Machine-learning estimates, not calculations

[ML-estimated r²SCAN+rVV10] Fm-3m TiC(100)/Pmn21 Cu2HgSiS4(010) (remark: this method failed a lab check: work of separation): work of separation = 0.9 J/m²
[ML-estimated r²SCAN+rVV10] F-43m LiZnN(100)/I4/mmm Ba2ZrS4(001): work of separation = 0.8 J/m²
[ML-estimated r²SCAN+rVV10] Pm-3m SmRh(111) on Fm-3m KCl(110) (remark: this method failed a lab check: work of separation): work of separation = 0.7 J/m²
[ML-estimated r²SCAN+rVV10] Pmmn TaNi3(010)/P63/mcm Hf5Ge3(10-11): work of separation = 4.3 J/m²
[ML-estimated r²SCAN+rVV10] Pbca ZnAs(010)/Pmc21 AlGaN2(100) [wurtzite (11-20)]: work of separation = 1.2 J/m²
[ML-estimated r²SCAN+rVV10] R-3m NaRhO2(0001) on P63/mmc Na3Sb(0001): work of separation = 1.4 J/m²
[ML-estimated r²SCAN+rVV10] Fm-3m Co(100) on R-3 Mo3Te4(11-20): work of separation = 1.6 J/m²
[ML-estimated r²SCAN+rVV10] Be(0001) on top of zircon-type ZrSiO4(100) (remark: this method failed a lab check: a work of adhesion's change between two substrates): work of separation = 0.8 J/m²
[ML-estimated r²SCAN+rVV10] P21/m Ir4Si5(100) on R-3m GaGeTe(0001) (remark: this method failed a lab check: work of separation): work of separation = 0.5 J/m²
[ML-estimated r²SCAN+rVV10] P63/mmc Zr(10-11)/R-3m PtCoO2(0001): work of separation = 6.9 J/m²
[ML-estimated r²SCAN+rVV10] Pbam PbZrO3(001)/Pbcm CaNb2O4(100): work of separation = 1.4 J/m²
[ML-estimated r²SCAN+rVV10] P42/mnm CrO2(100)/Im-3m Ta(110): work of separation = 3.9 J/m²
[ML-estimated r²SCAN+rVV10] Fddd TiSi2(010) on Pm-3m YPd3(100): work of separation = 3.6 J/m²
[ML-estimated r²SCAN+rVV10] F-43m AlAs(111)A/P-3m1 CaMg2Bi2(0001): work of separation = 1.1 J/m²
[ML-estimated r²SCAN+rVV10] Pm-3m NdZn(110)/Cmcm TaB(001): work of separation = 3.2 J/m²
[ML-estimated r²SCAN+rVV10] P-4m2 InGaP2(112) [zincblende (110)]/F-43m BP(110): work of separation = 1.7 J/m²
[ML-estimated r²SCAN+rVV10] Pnma Sr2Sn(100)/R-3m KPrO2(10-14): work of separation = 0.5 J/m²
[ML-estimated r²SCAN+rVV10] I4/mmm Gd2BiO2(001)/Pm-3m SrTl(110): work of separation = 1.9 J/m²
[ML-estimated r²SCAN+rVV10] P63/mmc Er(0001)/Pm-3m ScPt(110): work of separation = 2.8 J/m²
[ML-estimated r²SCAN+rVV10] Ir(111) on top of fluorite-type ThO2(111) (remark: this method failed a lab check: a work of adhesion's change between two substrates): work of separation = 1.3 J/m²
[ML-estimated r²SCAN+rVV10] Pm-3m Ba3SnO(110)/R-3m SrCN2(01-12) (remark: this method failed a lab check: work of separation): work of separation = 0.6 J/m²
[ML-estimated r²SCAN+rVV10] C2/m Hf2Te(001)/P-3m1 HfSe2(0001) (remark: this method failed a lab check: work of separation): work of separation = 0.6 J/m²
[ML-estimated r²SCAN+rVV10] P63/mmc Ti(10-10) on C2/m Sc2Si2O7(110) (remark: this method failed a lab check: work of separation): work of separation = 1.9 J/m²
[ML-estimated r²SCAN+rVV10] P-6m2 NbN(10-10) on Pbcn Rh2S3(001) (remark: this method failed a lab check: work of separation): work of separation = 0.8 J/m²
[ML-estimated r²SCAN+rVV10] R3m MoS2(0001)/Pmc21 AlInN2(010) [wurtzite (10-10)]: work of separation = 0.7 J/m²
[ML-estimated r²SCAN+rVV10] I4/mcm Ta2Si(211)/P4/mmm FeNi(101): work of separation = 4.2 J/m²
[ML-estimated r²SCAN+rVV10] Fm-3m Pd(111)/I4/mcm Ni2B(101): work of separation = 4.2 J/m²
[ML-estimated r²SCAN+rVV10] C2/m TiO(20-1)/P4/nmm LaOBr(001) (remark: this method failed a lab check: work of separation): work of separation = 0.6 J/m²
[ML-estimated r²SCAN+rVV10] P63/mmc Re(0001)/P63/mmc Na3P(0001) (remark: this method failed a lab check: work of separation): work of separation = 1.9 J/m²
[ML-estimated r²SCAN+rVV10] P-6m2 WC(10-10)/P63/mmc Pt2Si3(10-10): work of separation = 2.8 J/m²
[ML-estimated r²SCAN+rVV10] C2/m Al2O3(100) on P4/nmm BaZrN2(001): work of separation = 0.7 J/m²
[ML-estimated r²SCAN+rVV10] Ibam SiSe2(010) on F-43m CdSe(100): work of separation = 0.3 J/m²